# Machine-learning estimates for real and hypothetical materials (not calculations)

According to ML-r2SCAN+rVV10, amorphous Si56Al32B12 oxynitride with 42% N (remark: a learned potential made the glass) has a formation energy per atom of -2.1 eV/atom.